Surrogate-model predictions

Calculations on Zr₃Si(100) grown on NdZn(110) with ML-estimated r²SCAN+rVV10 yield an interface separation energy of 2.66 J/m².
With ML-estimated r²SCAN+rVV10, we obtain for Mo₂B(101) grown on ScGe₂(010) an interface separation energy of 3.94 J/m².
Calculations on Pt₃Sn(111) bonded to NiSi₂(111) (fluorite structure) with ML-estimated r²SCAN+rVV10 (remark: this method has passed no lab check, and failed one on pairs that react) yield a work of interfacial separation per unit area of 3.08 J/m².
With ML-estimated r²SCAN+rVV10, we obtain for Pd(111) bonded to HfO₂(001) (baddeleyite structure) (remark: this method failed a lab check: a work of adhesion's change between two substrates) a work of interfacial separation per unit area of 1.35 J/m².
With ML-estimated r²SCAN+rVV10, we obtain for TlBiS₂(0001) grown on KTbS₂(0001) an interface separation energy of 0.79 J/m².
With ML-estimated r²SCAN+rVV10, we obtain for NdCd(100) grown on TiGa₃(112) an interface separation energy of 2.32 J/m².
With ML-estimated r²SCAN+rVV10, we obtain for HfSi₂(010) grown on ZrMo₂(110) an interface separation energy of 4.81 J/m².
With ML-estimated r²SCAN+rVV10, we obtain for Co(0001) bonded to NbN(001) (rock salt structure) (remark: this method has passed no lab check, and failed one on pairs that react) a work of interfacial separation per unit area of 3.07 J/m².
With ML-estimated r²SCAN+rVV10, we obtain for Ag(110) grown on La₂BiO₂(103) an interface separation energy of 1.13 J/m².
With ML-estimated r²SCAN+rVV10, we obtain for CdGeAs₂(101) grown on Cu₂CdSiTe₄(001) an interface separation energy of 0.52 J/m².
Calculations on Nb₂Se₃(101̄) grown on AlF₃(101̄4) with ML-estimated r²SCAN+rVV10 (remark: this method failed a lab check: work of separation) yield an interface separation energy of 0.33 J/m².
Calculations on TiN(001) bonded to YVO₄(110) (zircon structure) with ML-estimated r²SCAN+rVV10 (remark: this method failed a lab check: a work of adhesion's change between two substrates) yield a work of interfacial separation per unit area of 1.01 J/m².
Calculations on P42/m La2Pd2O5(100) on Pbam Ca2SnO4(010) with ML-estimated r²SCAN+rVV10 yield an interface separation energy of 1.84 J/m².
Calculations on Bi(0001) on MgSiN2(100) (β-NaFeO2 structure) with ML-estimated r²SCAN+rVV10 (remark: this method failed its lab check) yield a work of interfacial separation per unit area of 0.63 J/m².
With ML-estimated r²SCAN+rVV10, we obtain for Pm-3m ZrRu(100) on Fm-3m Ag(111) an interface separation energy of 2.83 J/m².
Calculations on PdHg(101) grown on rock-salt NbN(100) with ML-estimated r²SCAN+rVV10 yield an interface separation energy of 1.67 J/m².